# ML estimates for real and hypothetical materials

Formula; Symmetry; System; Functional; Result
PbMgO3; Pnma; -; ML-r²SCAN+SOC; coefficient α of the linear-in-k spin splitting in the conduction band 0.0000 eV Å
neodymium oxyfluoride; Pnma; -; ML-r²SCAN; heat capacity per unit mass at constant volume and 298 K 0.359 J/(g K)
Ni4 Si3 Sn1 Y2; P-4m2; -; ML-r²SCAN; N(EF) with SOC 0.501 per eV per atom
Ir1 Mg3 Ni2; P4/mmm; -; ML-r²SCAN; real part of the dielectric constant at a wavelength of 633 nm -9.3
As4 Ca3 Co4; I-43m; -; ML-r²SCAN; magnon bandwidth 369 meV
MnFe3Si55Ir21; Amm2; -; ML-r²SCAN; bulk modulus under hydrostatic loading 188 GPa
Sr8Pt2Sn; C2/m; -; ML-r²SCAN; hyperbolic window width 0.000 eV
Ba2 K2 O6; I213; -; ML-r²SCAN and HSE06; electronic dipole polarizability 8.6 Å³ per formula unit
Ba3 Cr1 O8; I-42m; -; ML-HSE06; energy by which FM order is favored over the best competing order -1 meV per magnetic atom
Ir1 P1 Pt5; P4/mmm; -; ML-r²SCAN; net magnetization 0.000 μB/atom
As4 Ba3 Nb1; Pnma; -; ML-r²SCAN+rVV10; E_coh 4.39 eV atom⁻¹
Br10 H12 N10 O8; P-1; -; ML-r²SCAN+rVV10; A^U 2.50
(10-11)-oriented Al1 O6 Sr3 Y1 surface; R-3c; -; ML-r²SCAN+U; scalar surface stress ½ Tr f (positive if tensile) -0.16 N/m
La23 Ni1 O32 Sb4; P1; -; ML-r²SCAN; magnetisation μ0M 0.010 T
Bi1 In5; C2/m; -; ML-r²SCAN; optical absorption per unit volume of a small spherical particle in water between 400 and 700 nm 6.17 μm²/μm³
Co3 In3 Mg13 Pt21; I4/mmm; -; ML-r²SCAN; imaginary part of the interband dielectric function at 0.75 eV 51.0
Mn1 Os1 Sn4; I422; -; ML-r²SCAN; speed of longitudinal sound waves 4.40 km/s
Ca1 Ni8 Sc3; R3m; -; ML-r²SCAN; ωp,max 3.18 eV
K5 N1 Np3 O14 Pb1; P-1; -; ML-r²SCAN shifted to the HSE06 gap; index of refraction along c at a wavelength of 589 nm 2.13
Ni1 Rh1 Si2 Y1; I-4m2; -; ML-r²SCAN; product of resistivity and electron mean free path along the most favourable axis 10.2 ×10⁻¹⁶ Ω m²
strontium perrhenate; P-3m1; -; ML-r²SCAN+rVV10; electron effective mass along c 3.2 m_0
Li2VO2(AsO4); Pna21; at 300 K; ML-r²SCAN; lattice contribution to the thermal diffusivity 0.75 mm²/s
Ba2Ca2P2Se; I4/mmm; at 300 K; ML-r²SCAN+rVV10; median vg of heat-carrying phonons 2.46 km/s
ErSeIn; F-43m; at 300 K; ML-r²SCAN; phononic part of the thermal conductivity 4.1 W m⁻¹ K⁻¹